| Crystal | Space group | Method | Birefringence at long wavelengths |
|---|---|---|---|
| tetragonal Ba10Np5Sc2Fe3O30 | I4/mmm, tetragonal | ML-r2SCAN+U shifted to the HSE06 gap | 0.034 |
| hexagonal Mn3TeO8 | P63mc, hexagonal | ML-r2SCAN+U shifted to the HSE06 gap | 0.154 |
| triclinic C12H10ICuP6 | P-1, triclinic | ML-r2SCAN+rVV10 shifted to the HSE06 gap | 0.223 |
| orthorhombic AlAgTe2HO7 | Cmcm, orthorhombic | ML-r2SCAN shifted to the HSE06 gap | 0.205 |
| orthorhombic Sr2InAlS5 | Cmc21, orthorhombic | ML-r2SCAN+rVV10 shifted to the HSE06 gap | 0.046 |
| C6H13N3O9Se2 | P-1 | ML-r2SCAN+rVV10 shifted to the HSE06 gap | 0.143 |
| orthorhombic Rb2TeOF4 | Cmcm, orthorhombic | ML-r2SCAN shifted to the HSE06 gap | 0.060 |
| triclinic C26H32Cd2N6O12 | P-1, triclinic | ML-r2SCAN+rVV10 shifted to the HSE06 gap | 0.272 |
| wurtz-stannite Ag2CdSnS4 | - | ML-r2SCAN+rVV10 shifted to the HSE06 gap | 0.062 |
| hexagonal BaPdO3 | P63mc, hexagonal | ML-r2SCAN shifted to the HSE06 gap | 0.30 |
| La3P6RhO21 | C2 | ML-r2SCAN shifted to the HSE06 gap | 0.036 |
| monoclinic Fr4CuF7 | C2/m, monoclinic | ML-r2SCAN shifted to the HSE06 gap | 0.050 |
| monoclinic Na2BeGeO4 | P21/c, monoclinic | ML-r2SCAN shifted to the HSE06 gap | 0.0126 |
| KSrN | P-62m | ML-r2SCAN shifted to the HSE06 gap + spin-orbit coupling | 0.117 |
| monoclinic Rb3AlO3 | P21/c, monoclinic | ML-r2SCAN shifted to the HSE06 gap | 0.0149 |
| orthorhombic CoPdTaO6 | Cmce, orthorhombic | ML-r2SCAN+U shifted to the HSE06 gap | 0.179 |
| triclinic NaLa12Sn2VO24 | P1, triclinic | ML-r2SCAN shifted to the HSE06 gap | 0.0225 |
| monoclinic WO2F | Pc, monoclinic | ML-r2SCAN+U shifted to the HSE06 gap | 1.03 |
| monoclinic Bi3ZrNbO9 | P21, monoclinic | ML-r2SCAN shifted to the HSE06 gap + spin-orbit coupling | 0.052 |
| tetragonal Sc2Cr2B2CO9 | I41/a, tetragonal | ML-r2SCAN+U shifted to the HSE06 gap | 0.029 |
| C3H4ON2Br | P-1 | ML-r2SCAN+rVV10 shifted to the HSE06 gap | 0.38 |
| RbSnVCl6 | P312 | ML-r2SCAN+U+rVV10 shifted to the HSE06 gap | 0.241 |
| rhombohedral CsSiI3 | R3m, rhombohedral | ML-r2SCAN+rVV10 shifted to the HSE06 gap | 0.060 |
| Na4Zn4(C2O4)3F6 | P-1 | ML-r2SCAN shifted to the HSE06 gap | 0.186 |